Estimated by a model fitted to DFT

| Formula | Theory | Interfacial work of separation [J/m^2] |
|---|---|---|
| ZnO(0001)A/CsICl₂(011̄2) | estimated r2SCAN+rVV10 | 0.57 |